AlAsSb (Sb fraction 0.3125)/In0.0625Al0.9375As0.5P0.5 interface grown on GaAs(001) by ML-HSE06 + SOC (remark: this method failed a lab check) → hole barrier from the first layer into the second 0.79 eV
ZnCdSe (Zn fraction 0.1875)/In0.9375Al0.0625As0.4375P0.5625 interface grown on InP(001) by ML-HSE06 + SOC (remark: this method failed a lab check) → hole barrier from the first layer into the second -0.52 eV
In0.8125Al0.125Ga0.0625Sb/In0.625Al0.375Sb on AlSb(110) by ML-HSE06 + SOC (remark: this method failed a lab check) → hole barrier from the first layer into the second 0.17 eV
AlGaSb (Al fraction 0.5625)/In0.125Al0.5625Ga0.3125As0.125Sb0.875 interface grown on GaSb(001) by ML-HSE06 + SOC (remark: this method failed a lab check) → hole barrier from the first layer into the second 0.05 eV
GaAs/Si0.15625Ge0.84375 on Ge(001) by ML-HSE06 + SOC (remark: this method failed a lab check) → hole barrier from the first layer into the second -0.44 eV
SiGe (Ge fraction 0.90625)/Si0.15625Ge0.75Sn0.09375 interface grown on Ge(110) by ML-HSE06 + SOC (remark: this method failed a lab check) → hole barrier from the first layer into the second -0.12 eV
In0.1875Ga0.8125As0.1875P0.8125/In0.375Al0.1875Ga0.4375As0.5P0.5 interface grown on Si0.5Ge0.5(001) by ML-HSE06 + SOC (remark: this method failed a lab check) → hole barrier from the first layer into the second -0.15 eV
InGaAs (In fraction 0.75)/AlAsSb (Sb fraction 0.5625) interface grown on In0.625Al0.375As(001) by ML-HSE06 + SOC (remark: this method failed a lab check) → hole barrier from the first layer into the second 0.03 eV
HgCdTe (Hg fraction 0.6875)/HgMgTe (Hg fraction 0.125) interface grown on CdTe(001) by ML-HSE06 + SOC (remark: this method failed a lab check) → hole barrier from the first layer into the second 0.80 eV
InGaAs (In fraction 0.875)/AlGaAs (Al fraction 0.1875) interface grown on AlAs0.8125P0.1875(001) by ML-HSE06 + SOC (remark: this method failed a lab check) → hole barrier from the first layer into the second 0.43 eV
GaN/In0.25Al0.0625Ga0.6875N interface grown on Al0.8125Ga0.1875N(0001) by ML-HSE06 + SOC (remark: this method failed a lab check) → hole barrier from the first layer into the second -0.28 eV
Al0.5Ga0.5Sb/ZnTe on ZnTe(001) by ML-HSE06 + SOC (remark: this method failed a lab check) → hole barrier from the first layer into the second 0.59 eV